Machine-learning estimates, not calculations

| Compound | System | Method | Remark | Result |
|---|---|---|---|---|
| beta-Si3N4 | substitutional La on the Si sublattice beside Ba at a Si site | ML-estimated HSE06 | - | fixed-charge binding energy for Ba_Si(+1) + La_Si(0) → Ba_Si–La_Si(+1) 1.42 eV |
| rhombohedral LaAlO3 | Re on La's site next to Zr on La's site | surrogate HSE06 | shallow levels aren't counted | transition level below conduction band (+5/+4) 4.14 eV |